Source of all values: a machine-learned model estimating the named method's output, not calculations or measurements. Some random noise has been added.

The ML-r2SCAN functional places the energy of segregation (dopant at the optimal interface site minus dopant in the semiconductor) for the Na interstitial at the interface between Ni2Ga3 (relaxed from COD 7221118) and Si(110) (remark: an idealized interface) at -1.5 eV.
Our ML-HSE06 estimate of the pair binding energy (neutral charge states, negative if unbound) for the nearest-neighbour configuration of a single F interstitial and the Al-on-Zn substitution in ZnO is 2.48 eV.
At the ML-HSE06 level, the neutral-state binding energy for GaN containing La at a site normally held by Ga and one S atom in place of a host N atom as nearest neighbours is 0.60 eV.
The ML-r2SCAN+rVV10 value of the interfacial work of separation for the Au(001)/Fe2P-type Pd2Si(0001) interface after the addition of F at 0.23 monolayer coverage (remark: this method has passed no lab check, and failed one on pairs that react) is 1.7 J/m2.
Note that the ML-r2SCAN dopant segregation energy (best interface site relative to the semiconductor interior, negative if the interface is preferred) for an interface between Pt2Sn3 and Si(001) containing the N interstitial (remark: an idealized interface) is -2.4 eV.
Turning to the IrSn/Ge(001) interface with the Li_i defect (remark: an idealized interface), the ML-r2SCAN minimum segregation energy (interface minus semiconductor interior, at the most favourable site) amounts to about -0.8 eV.
Our ML-HSE06 estimate of the pair dissociation energy (energy needed to split the neutral pair into isolated neutral defects) for W on the Ga sublattice directly beside B at a site normally held by Ga in GaP (F-43m) is 0.1 eV.
The table lists the ML-r2SCAN dopant segregation energy (best interface site relative to the semiconductor interior, negative if the interface is preferred) for a single Li interstitial at the interface of Si(001) with an overlayer of amorphous TaYO4 (remark: an idealized interface; a learned potential made the glass) as about -2.02 eV.
For the Pt(111)/fluorite-type CeO2(111) interface with P at 13.5 atoms per nm² (remark: not checked against measurements), we find the ML-r2SCAN work of separation (relaxed separated slabs minus the joined interface, per unit area, with the impurity on its preferred side) to be 0.6 J/m².
Question: For Ag(111) deposited over N at 1/2 monolayer coverage on molybdenum disilicide-type MoSi2(001) (remark: not checked against measurements), what is the work of separation in ML-r2SCAN? Answer: 1.05 J/m2.
Here the pair binding energy (energy of the isolated neutral defects minus that of the neutral pair) for a defect pair in SiGe, ordered as zinc blende (the real alloy is random) with one Be atom in place of a host Si atom next to Ru at a site normally held by Si is given by ML-HSE06 as 0.4 eV.
Estimated attachment energy (one extra neutral interstitial joining a neutral cluster, positive if bound) for Cl at an interstitial site bound to a vacant site bordered by three Be in substitutional positions in silicon (ML-HSE06): 5.61 eV.
ML-r2SCAN puts the interfacial segregation energy for the Ba/Si(001) heterointerface hosting Sb on the Si sublattice (remark: an idealized interface) at -1.0 eV.
Our ML-r2SCAN estimate of the best-site segregation energy (interface minus semiconductor interior) for the H_i defect at the interface of Eu on SiGe(001) (remark: an idealized interface) is -2.9 eV.
Density functional theory with ML-HSE06 puts the binding energy (neutral pair relative to its separate neutral parts, positive if bound) for P substituting for Ge paired with Be occupying one Si site at nearest-neighbour distance in SiGe (F-43m) at about 1.9 eV.
Method: ML-r2SCAN+rVV10; property: relaxed work of separation; structure: Sb(0001) bonded to Hf-ended HfB2(0001) (aluminium diboride structure) with B impurities at 1.4e15 cm⁻² in between (remark: this method has passed no lab check, and failed one on pairs that react); value: 1.29 J/m2.
